Task: estimate the ML-r2SCAN+rVV10 result for NaH13C12N8O6 (F-43m, no. 216).
Answer: predicted band gap 3.9 eV